Surrogate-model predictions

{"formula": "monoclinic Nb6C5(110) on hexagonal tungsten carbide (10-11)", "xc": "ML-r²SCAN+rVV10", "work of separation (WoS) [J m-2]": 3.8}
{"formula": "orthorhombic calcium stannate (100) on cubic antiperovskite Na3OCl(110)", "xc": "ML-r²SCAN+rVV10", "work of separation (WoS) [J m-2]": 1.18}
{"formula": "face-centered cubic palladium(110) on orthorhombic yttrium orthoferrite (100)", "xc": "ML-r²SCAN+rVV10", "remark": "this method failed a lab check: work of separation", "work of separation (WoS) [J m-2]": 1.95}
{"formula": "P4/mbm Mo3B2(100) on Pm-3n V3Si(110)", "xc": "ML-r²SCAN+rVV10", "work of separation (WoS) [J m-2]": 5.51}
{"formula": "hexagonal manganese telluride (10-10) on tetragonal barium titanate (100)", "xc": "ML-r²SCAN+rVV10", "work of separation (WoS) [J m-2]": 0.49}
{"formula": "orthorhombic germanium monosulfide (001) on orthorhombic Sr3GeO(100)", "xc": "ML-r²SCAN+rVV10", "work of separation (WoS) [J m-2]": 1.18}
{"formula": "hcp erbium(10-10) on cubic cobalt aluminide (110)", "xc": "ML-r²SCAN+rVV10", "work of separation (WoS) [J m-2]": 3.28}
{"formula": "P-6m2 NbN(10-10) on Pm-3m HoMg(110)", "xc": "ML-r²SCAN+rVV10", "work of separation (WoS) [J m-2]": 3.15}
{"formula": "D0a Cu3Al(100) on monoclinic tantalum diantimonide (10-1)", "xc": "ML-r²SCAN+rVV10", "work of separation (WoS) [J m-2]": 1.48}
{"formula": "tetragonal zirconium silicon sulfide (001) on bcc chromium(100)", "xc": "ML-r²SCAN+rVV10", "work of separation (WoS) [J m-2]": 1.46}
{"formula": "hexagonal titanium(0001) on δ-TaNi3(001)", "xc": "ML-r²SCAN+rVV10", "work of separation (WoS) [J m-2]": 5.23}
{"formula": "rhombohedral antimony(01-15) on orthorhombic FeAl6(001)", "xc": "ML-r²SCAN+rVV10", "work of separation (WoS) [J m-2]": 1.31}
{"formula": "Pm-3m TmTl(110) on P63mc GaN(10-10)", "xc": "ML-r²SCAN+rVV10", "remark": "this method failed a lab check: work of separation", "work of separation (WoS) [J m-2]": 2.45}
{"formula": "rhombohedral MgPdF6(01-12) on monoclinic bismuth oxide (010)", "xc": "ML-r²SCAN+rVV10", "work of separation (WoS) [J m-2]": 0.47}
{"formula": "4H-CdBr2(0001) [4H polytype] on β-Zr2N2S(0001)", "xc": "ML-r²SCAN+rVV10", "work of separation (WoS) [J m-2]": 0.25}
{"formula": "orthorhombic Ti6Ge5(010) on cubic yttrium dodecaboride (100)", "xc": "ML-r²SCAN+rVV10", "work of separation (WoS) [J m-2]": 3.22}